Rough figures, taken from calculations and perturbed at random.

For the solute-vacancy binding energy (positive if they attract) for Pt-vacancy-assisted migration of Pt-site In in fcc Pt (Fm-3m), the approximate DFT-r2SCAN value is 0.06 eV.
The approximate PBE0 prediction for the transition level above valence band (+1/0) of V_O in monoclinic HfO2 (P2_1/c) is about 4.1 eV.
In this work, the migration barrier (in all three dimensions) for diffusion of interstitial Cl in zinc-blende BN (F-43m, 1- charge state) (remark: The final single points moved r2SCAN's barrier by +0.13 eV, so it depends on the k-points, or on which electronic state a run finds; At the highest saddle the closed shell isn't the lowest electronic state; If the spin changes on the way, to 2 unpaired electrons, the barrier in r2SCAN in the smaller cell could be as low as 2.69 eV) at the approximate DFT-r2SCAN level is 2.72 eV.
Turning to S_As at the Al0.25Ga0.75As/GaAs(001) interface (1.56×10¹⁴ per cm²), the approximate DFT-r2SCAN segregation energy (from the interior of Al0.25Ga0.75As) amounts to 0.03 eV.
The predicted conduction offset (film less substrate) for the cubic Mg2Ge(111)/trigonal InSiTe3(0001) interface, using approximate r2SCAN+rVV10 with HSE06 band edges, is about 0.02 eV.
For C incorporated on As or P sites at the In0.5Ga0.5P/GaAs(001) heterojunction interface (1.56×10¹⁴ per cm²), the segregation energy (from the interior of In0.5Ga0.5P) at the approximate DFT-r2SCAN level of theory is about -0.15 eV.
Within approximate DFT-r2SCAN, the lowest energy found relative to the nearest pair (charge -2, 4.55 Å apart) for N_O–N_O in cubic Y2O3 comes to -0.07 eV.
For diffusion of interstitial C in θ-Al2O3 (C2/m, 2- charge state), the migration barrier (along [0 1 0]) expected from approximate DFT-HSE06 is about 1.70 eV.
The approximate HSE06 with spin–orbit coupling number for the hole barrier from the first layer into the second of the interface of Al0.8125Ga0.1875As with Al0.9375Ga0.0625As on GaAs(001) is about 0.10 eV.
[approximate DFT-r2SCAN] The segregation energy (from the interior of GaAs) for B incorporated on Al or Ga sites at the Al0.25Ga0.75As/GaAs(001) heterojunction interface (1.56×10¹⁴ per cm²) is about 0.05 eV.
